# Learned estimates of DFT results (not simulated directly)

ML-r2SCAN+U gives CuMnCr2O6 [R3] a DOS-weighted average phonon frequency ω_av of 393 1/cm. ML-r2SCAN+rVV10 predicts that RbUH2Br8 [Pna21] has a DOS-weighted average phonon frequency ω_av of 225 1/cm.